| Compound | Space group | Case | Theory | Remark | (1+/0) charge transition level above the VBM [eV] |
|---|---|---|---|---|---|
| BaPd2S4 | P21/m | Cl on S's site | ML-HSE06 hybrid DFT | further charges may be stable | 0.61 |
| MgCdSi2P4 | I-4 | In on Cd's site | ML-r2SCAN with HSE06 band edges | further charges may be stable | 2.12 |
| argyrodite-type TaAg7S6 | No. 7 | O(S) defect | ML-HSE06 hybrid DFT | further charges may be stable | 0.01 |
| orthorhombic ruthenium diselenide (RuSe2) | No. 58 | V(Ru) defect | ML-r2SCAN with HSE06 band edges | further charges may be stable | 0.33 |
| orthorhombic ordered Sr0.5Ca0.5O | No. 62 | La(Ca) defect | ML-r2SCAN with HSE06 band edges | further charges may be stable | 4.79 |
| orthorhombic SnCdAg2Se4 | No. 31 | Cd(Ag) defect | ML-r2SCAN+rVV10 with HSE06 band edges | further charges may be stable | 0.77 |
| β-sodium tetrahydridoborate | No. 137 | In(Na) defect | ML-DD-RSH-CAM | further charges may be stable | 5.82 |
| cubic NbAu3Te4 | No. 215 | Br(Te) defect | ML-r2SCAN+rVV10 with HSE06 band edges | further charges may be stable | 0.86 |